Formula & Symmetry & Theory & Remark & Result \\
\hline
trinickel boride contact to AlGaN₂ (0001̄) & - & ML-r²SCAN & - & interface energy per unit area 2.22 J/m^2 \\
amorphous Cu92B8 oxynitride with 50% N & - & ML-r2SCAN with HSE06's shift & a learned potential made the glass; this method failed a lab check & predicted optical band gap Eg from the Tauc plot 2.40 eV \\
orthorhombic RaAlH₅ & Pna2₁ & ML-r²SCAN & - & predicted E_gap 3.33 eV \\
ZrMo₂ (110) (Fd3̄m)/vanadium (100) (Im3̄m) stack & - & ML-r2SCAN+rVV10 & this method failed a lab check & work of separation W_sep 5.00 J/m^2 \\